Output of a DFT surrogate (not first-principles results).

Ba3LaZnBiO7 (space group C2/c, monoclinic) by ML-r2SCAN+rVV10 => conduction-band effective mass 1.18 mₑ
CsGa2I6F (space group Pa-3, cubic), (100) facet by ML-DFT-r2SCAN => specific surface energy 0.06 J m⁻²